{"formula": "amorphous Si65Al28Co7 oxide", "xc": "ML-r2SCAN+rVV10", "remark": "a learned potential made the glass", "Young modulus [GPa]": 77}
{"formula": "magnesium beryllium bismuth sulfide Mg3BeBi4S10", "sg": "No. 164", "case": "(0001) facet", "xc": "ML-r2SCAN+rVV10", "E_vac − E_VBM [eV]": 6.47}